Calculated results with some random noise added

B4 ZnO, defect pair of Zn-site Sn and the O vacancy by approximate HSE06 => binding energy (energy cost of separating the pair) for Sn_Zn⁺² + V_O⁰ ⇌ (Sn_Zn–V_O)⁺² 1.36 eV
α-quartz SiO2 (space group P3221), S on O's site next to interstitial K by approximate HSE06 (remark: S_O–K_i(+2) is lower with its parts further apart) => binding energy (energy cost of separating the pair) for S_O⁺¹ + Kᵢ⁺¹ ⇌ (S_O–Kᵢ)⁺² -0.59 eV
diamond cubic Si (space group Fd-3m), Au on Si's site next to interstitial O by approximate HSE06 => binding energy (energy cost of separating the pair) for Au_Si⁻¹ + Oᵢ⁰ ⇌ (Au_Si–Oᵢ)⁻¹ 0.09 eV
zinc-blende GaAs (space group F-43m), Zn on Ga's site next to interstitial Li by approximate HSE06 => binding energy (energy cost of separating the pair) for neutral defects 2 eV
monoclinic HfO2 (space group P21/c), Al on Hf's site next to Nb on Hf's site by approximate HSE06 => binding energy (energy cost of separating the pair) for Al_Hf⁰ + Nb_Hf⁺¹ ⇌ (Al_Hf–Nb_Hf)⁺¹ 0.39 eV
HfZrO4 (space group Pc), F on O's site next to Ta on Hf's site, an ordered alloy by approximate HSE06 => binding energy (energy cost of separating the pair) for F_O⁺¹ + Ta_Hf⁺¹ ⇌ (F_O–Ta_Hf)⁺² -0.26 eV
4H-SiC, defect pair of a Si-on-C antisite defect and Si-site Ti by approximate HSE06 => binding energy (energy cost of separating the pair) for Si_C⁺¹ + Ti_Si⁰ + 2 h⁺ ⇌ (Si_C–Ti_Si)⁺³ 0.99 eV
monoclinic ZrO₂ (space group P2₁/c), defect pair of Zr-site La and Zr-site Sr by approximate HSE06 => binding energy (energy cost of separating the pair) for Fermi level at the conduction band minimum -0.53 eV